Approximate values: calculated results with some random noise added.

In the approximate DFT-HSE06 description of N_O-Ca_Ga in β-Ga2O3 (C2/m, monoclinic) (remark: Ca_Ga–N_O(+1) has rearranged away from the named sites; the host may rearrange around Ca_Ga–N_O(+1)), the trap depth Ec − Et (+3/+1) is about 2.91 eV.
Turning to Be on B's site next to Si on B's site in h-BN (P63/mmc) (remark: Be_B–Si_B(-2) may not be converged), the approximate DFT-HSE06 metastable trap depth Ec − Et (-1/-2) amounts to 1.4 eV.
The approximate DFT-r2SCAN value of the Q (diffusion) for Pd migration by the vacancy mechanism in W (Im-3m, bcc, on W's site, paired with a vacancy of W) is 4.76 eV.
In the approximate DFT-HSE06 description of C on N's site next to interstitial Li in wurtzite GaN (P63mc), the pair binding energy (> 0 is attractive) for neutral pair from neutral constituents is about 2.8 eV.
The approximate r2SCAN+rVV10 with HSE06 band edges functional places the conduction band offset of ZrSe3 with respect to GaS for ZrSe3 on GaS at -1.04 eV.
Question: For Nb_Zr-C_O in monoclinic ZrO2 (P21/c, monoclinic) (remark: C_O–Nb_Zr(+7) may not be converged; C_O(+6) may not be converged), what is the pair binding energy (> 0 is attractive) for C_O[+6] + Nb_Zr[+1] -> (C_O-Nb_Zr)[+7] in approximate DFT-r2SCAN? Answer: -1.4 eV.
